| compound | space group | system | theory | remark | result |
|---|---|---|---|---|---|
| Y4Pt2Ag | R-3m | (01-18) surface | ML-r2SCAN | - | surface energy per unit area 1.0 J/m2 |
| La3O3N | R32 | (01-12) surface | ML-r2SCAN | - | ionization potential 3.0 eV |
| NbRu2Pt15In2(110) | C2/m | - | ML-r2SCAN | - | work function φ 5.0 eV |
| LiZn2AlS4 | I-42m | - | ML-G0W0 with spin-orbit coupling | - | predicted E_gap 4.7 eV |
| Cs5Nb2S4Br9 | Immm | missing Br atom (v_{Br}) | ML-r2SCAN+rVV10 with HSE06 band edges | further charges may be stable | E(+/0) - E_VBM 0.8 eV |
| gallium iodate | P63 | H atom occupying an O lattice site (H_{O}) | ML-HSE06 | further charges may be stable | E(+/0) - E_VBM 2.9 eV |
| Sn3TeSe8 | R-3m | - | ML-r2SCAN and r2SCAN+rVV10 | - | static k value 24 |
| largely disordered Zr3Ir in contact with a-HfSiO4, with 7 interfacial O atoms per nm² | - | - | ML-r2SCAN | a learned potential made the glass; this method failed a lab check | effective gate work function φm,eff 3.8 eV |
| amorphous Si0.96P0.04O2.02 | - | - | ML-r2SCAN+rVV10 | a learned potential made the glass | volumetric mass density 2.2 g/cm^3 |
| T2-phase Ta5GeB2 | - | neutral missing Ta atom (v_{Ta}), in the tantalum-rich limit | ML-r2SCAN | - | E_form 3.5 eV |
| amorphous Hf0.81Sr0.14Ti0.05O1.86 | - | - | ML-r2SCAN+rVV10 | a learned potential made the glass | volumetric mass density 8.5 g/cm^3 |
| Sc3Ti on amorphous ZrO2 | - | - | ML-r2SCAN | a learned potential made the glass; this method failed a lab check | effective gate work function φm,eff 3.6 eV |
| HgZn2Te3 | Cmc21 | (111) surface, from the bulk band edges | ML-r2SCAN+rVV10 | - | ionization potential 5.2 eV |
| amorphous Te0.68Si0.26As0.06 | - | - | ML-r2SCAN+rVV10 | a learned potential made the glass | formation energy E_f 0.0 eV/atom |
| α-NaFeO2-type KBiS2(10-14)/rhombohedral Sb2Te3(0001) junction | - | - | ML-r2SCAN+rVV10 | this method failed a lab check | W_sep 0.3 J/m2 |
| CrMo6As17Au9N2 | P4/mmm | - | ML-r2SCAN | - | modulus of elasticity in shear 44 GPa |